Machine-learning estimates for known or invented materials (not calculations).

We ran ML-r2SCAN+rVV10 on Ir(111) deposited on BaSO4(001) (baryte structure) (remark: this method failed a lab check) and found that its work of separation is 0.6 J/m².